Estimates, from a fitted model

# ML-estimated lattice contribution to the thermal conductivity of SiTe3As: 0.78 W/mK